Crystal  Symmetry  Method  r2SCAN+SOC band gap [eV]
K5Li5Cr5Se8S12  Ama2  ML-r²SCAN with spin–orbit coupling  0.71
MgAl2Te4  P-31m, #162  ML-r²SCAN with spin–orbit coupling  1.11
MgIn6As4Se4  P-42m, #111  ML-r²SCAN with spin–orbit coupling  0.58
Sr2Ca2Ga11O20F  C2/c, #15  ML-r²SCAN with spin–orbit coupling  3.55